Machine-learning estimates, not calculations

Calculations on the Pm-3m CsCl(100)/I41/a BaWO4(001) interface with ML-r²SCAN+rVV10 yield a work of separation per unit area of 0.51 J/m^2. Calculations on the Pm-3m Pd3Sn(110)/Im-3m Nb(100) interface with ML-r²SCAN+rVV10 yield a work of separation per unit area of 4.15 J/m^2. Calculations on Pm-3m NbRh3(110) on P4/mmm FePd(101) with ML-r²SCAN+rVV10 yield a work of separation per unit area of 4.04 J/m^2. Calculations on the Fm-3m Au(111)/I41/amd BaCu2O2(100) interface with ML-r²SCAN+rVV10 (remark: this method failed a lab check: work of separation) yield a work of separation per unit area of 1.21 J/m^2. Calculations on a Na(110)/N-terminated Ti3AlN(111) stack with ML-r²SCAN+rVV10 (remark: this method has passed no lab check, and failed one on pairs that react) yield an interface separation energy of 1.22 J/m^2. With ML-r²SCAN+rVV10, we obtain for the P63/mcm Zr5Al3C(0001)/P63mc CdBr2(0001) interface (remark: this method failed a lab check: work of separation) a work of separation per unit area of 1.02 J/m^2. With ML-r²SCAN+rVV10, we obtain for the Fm-3m Ag(110)/Pm-3m MgAu(111) interface a work of separation per unit area of 2.16 J/m^2. With ML-r²SCAN+rVV10, we obtain for a Ca(001)/YVO4(100) stack (remark: this method failed a lab check: a work of adhesion's change between two substrates) an interface separation energy of 1.52 J/m^2. Calculations on the R-3m Sr2NBr(10-14)/Pnma Sn2S3(101) interface with ML-r²SCAN+rVV10 yield a work of separation per unit area of 0.51 J/m^2. With ML-r²SCAN+rVV10, we obtain for the Pm-3m MgPd(111)/R-3m Ti5Al2C3(0001) interface a work of separation per unit area of 3.45 J/m^2. With ML-r²SCAN+rVV10, we obtain for the R-3m MoB2(10-11)/C2/m CoGe(110) interface a work of separation per unit area of 4.31 J/m^2. With ML-r²SCAN+rVV10, we obtain for the P6/mmm TiB2(10-12)/I4/mmm Pt2Si(100) interface a work of separation per unit area of 3.58 J/m^2. With ML-r²SCAN+rVV10, we obtain for P63/mmc Ti(10-10) on I41/amd SrCu2O2(100) (remark: this method failed a lab check: work of separation) a work of separation per unit area of 3.09 J/m^2. With ML-r²SCAN+rVV10, we obtain for a Hf(0001)/Nb-terminated Nb2AlC(0001) stack (remark: this method has passed no lab check, and failed one on pairs that react) an interface separation energy of 4.66 J/m^2. Calculations on the R-3m MgAl2Se4(0001)/F-43m AlP(110) interface with ML-r²SCAN+rVV10 yield a work of separation per unit area of 0.17 J/m^2. Calculations on the P-3m1 PtTe2(0001)/Pm-3m PrMg(110) interface with ML-r²SCAN+rVV10 yield a work of separation per unit area of 1.57 J/m^2. Calculations on Pmc21 ScAlN2(110) [wurtzite (10-10)] on R-3m ScAlCO(01-12) with ML-r²SCAN+rVV10 yield a work of separation per unit area of 1.71 J/m^2. Calculations on the I4/mcm Ta2Ni(110)/P63/mmc AuSn(10-11) interface with ML-r²SCAN+rVV10 yield a work of separation per unit area of 3.59 J/m^2. Calculations on a CuPd(110)/TaN-terminated ε-TaN-type TaN(11−21) stack with ML-r²SCAN+rVV10 (remark: this method has passed no lab check, and failed one on pairs that react) yield an interface separation energy of 3.1 J/m^2. Calculations on the P43212 Cu2S(100)/Pnma LaFeO3(100) interface with ML-r²SCAN+rVV10 yield a work of separation per unit area of 0.69 J/m^2. With ML-r²SCAN+rVV10, we obtain for the P42/mnm RuO2(100)/Pa-3 PdAs2(110) interface a work of separation per unit area of 1.85 J/m^2. Calculations on P42/mnm TiO2(100) on Pbca ZnAs(001) with ML-r²SCAN+rVV10 yield a work of separation per unit area of 0.39 J/m^2. With ML-r²SCAN+rVV10, we obtain for the P63/mmc Nb2AlC(0001)/I41/amd CaCrO4(110) interface (remark: this method failed a lab check: work of separation) a work of separation per unit area of 3.04 J/m^2. Calculations on an Ir(111)/Si-terminated V3Si(111) stack with ML-r²SCAN+rVV10 (remark: this method has passed no lab check, and failed one on pairs that react) yield an interface separation energy of 5.02 J/m^2. With ML-r²SCAN+rVV10, we obtain for Fm-3m PbSe(110) on P-4m2 CdZnTe2(112) [zincblende (110)] a work of separation per unit area of 0.74 J/m^2. Calculations on the C2/m CoGe(001)/P4/nmm LaSF(001) interface with ML-r²SCAN+rVV10 (remark: this method failed a lab check: work of separation) yield a work of separation per unit area of 1.58 J/m^2. Calculations on the P-6m2 WN(10-10)/R3m InSe(0001) interface with ML-r²SCAN+rVV10 (remark: this method failed a lab check: work of separation) yield a work of separation per unit area of 0.33 J/m^2. With ML-r²SCAN+rVV10, we obtain for the P63/mcm Zr5Al3C(0001)/P6/mmm ThNi2(0001) interface a work of separation per unit area of 4.26 J/m^2. Calculations on P63/mmc Co(10-10) on P63/mmc Hf2S(10-10) with ML-r²SCAN+rVV10 yield a work of separation per unit area of 3.64 J/m^2. Calculations on the I4/mmm HfH2(101)/Fm-3m PaAs(100) interface with ML-r²SCAN+rVV10 yield a work of separation per unit area of 1.81 J/m^2. Calculations on P6/mmm TaB2(10-12) on F-43m ScAuSn(100) with ML-r²SCAN+rVV10 (remark: this method failed a lab check: work of separation) yield a work of separation per unit area of 3.18 J/m^2. With ML-r²SCAN+rVV10, we obtain for Cmcm LaRh(010) on Cmcm YGe3(001) a work of separation per unit area of 1.93 J/m^2.